Properties predicted by machine learning for real and hypothetical materials (not simulated directly)

| compound | symmetry | method | interband part of Im ε(ω) at a photon energy of 3 eV |
|---|---|---|---|
| Ir2 Pd1 Sn4 | R3 | ML-r2SCAN | 15.8 |
| Sc2GeS | Cmcm | ML-r2SCAN | 9.3 |